Compound  Symmetry  Method  ε(0)
Mg2VO3  Immm  ML-r²SCAN+U, with HSE06's ε∞  9.5